## SrTiO$_3$/Ba$_x$Pb$_{1-x}$TiO$_3$ (x = 0.5) heterostructure on a (001) SrTiO$_3$ substrate
an ML model of a dielectric-dependent hybrid + SOC results
remark: this method failed a lab check
hole barrier from the first layer into the second: -0.8 eV

## BiAlxSc1−xO3 (x = 0.25)/NaTaO3 heterojunction, pseudomorphic on KTaO3(001)
an ML model of a dielectric-dependent hybrid + SOC results
remark: this method failed a lab check
hole barrier from the first layer into the second: 0.9 eV

## NaNb0.5Sb0.5O3/KNb0.5Sb0.5O3 on PrScO3(001)
an ML model of a dielectric-dependent hybrid + SOC results
remark: this method failed a lab check
hole barrier from the first layer into the second: 0.0 eV

## LaAl0.5In0.5O3/Na0.5Ag0.5Nb0.25Sb0.75O3 on SrSnO3(001)
an ML model of a dielectric-dependent hybrid + SOC results
remark: this method failed a lab check
hole barrier from the first layer into the second: -0.4 eV

## Sr0.5Ca0.5SnO3/PbZr0.75Sn0.25O3 on BaSnO3(001)
an ML model of a dielectric-dependent hybrid + SOC results
remark: this method failed a lab check
hole barrier from the first layer into the second: -1.3 eV

## β-(Al$_x$Ga$_{1-x}$)$_2$O$_3$ (x = 0.75)/β-AlIn$_x$Ga$_{1-x}$O$_3$ (x = 0.5) heterostructure on a (001) β-Ga$_2$O$_3$ substrate
an ML model of a dielectric-dependent hybrid + SOC results
remark: this method failed a lab check
hole barrier from the first layer into the second: -0.3 eV

## Ba$_x$Pb$_{1-x}$SnO$_3$ (x = 0.5)/Ba$_{0.5}$Ca$_{0.5}$Sn$_{0.75}$Ti$_{0.25}$O$_3$ heterostructure on a (001) SrGeO$_3$ substrate
an ML model of a dielectric-dependent hybrid + SOC results
remark: this method failed a lab check
hole barrier from the first layer into the second: 0.8 eV

## Ba$_x$Pb$_{1-x}$HfO$_3$ (x = 0.5)/YInO$_3$ heterostructure on a (001) Ba$_{0.5}$Pb$_{0.5}$Hf$_{0.25}$Sn$_{0.75}$O$_3$ substrate
an ML model of a dielectric-dependent hybrid + SOC results
remark: this method failed a lab check
hole barrier from the first layer into the second: 0.3 eV

## LaScO$_3$/NaTaO$_3$ heterostructure on a (001) K$_{0.5}$Ag$_{0.5}$TaO$_3$ substrate
an ML model of a dielectric-dependent hybrid + SOC results
remark: this method failed a lab check
hole barrier from the first layer into the second: 0.1 eV

## BaTiO$_3$/LaAl$_x$Sc$_{1-x}$O$_3$ (x = 0.5) heterostructure on a (001) Sr$_{0.5}$Ca$_{0.5}$HfO$_3$ substrate
an ML model of a dielectric-dependent hybrid + SOC results
remark: this method failed a lab check
hole barrier from the first layer into the second: 0.3 eV

## β-Al$_{0.5}$In$_{0.25}$Ga$_{1.25}$O$_3$/β-AlIn$_x$Ga$_{1-x}$O$_3$ (x = 0.5) heterostructure on a (001) β-AlIn$_{0.25}$Ga$_{0.75}$O$_3$ substrate
an ML model of a dielectric-dependent hybrid + SOC results
remark: this method failed a lab check
hole barrier from the first layer into the second: 0.0 eV

## β-Ga$_2$O$_3$/β-(Al$_x$Ga$_{1-x}$)$_2$O$_3$ (x = 0.75) heterostructure on a (−201) β-Ga$_2$O$_3$ substrate
an ML model of a dielectric-dependent hybrid + SOC results
remark: this method failed a lab check
hole barrier from the first layer into the second: 0.4 eV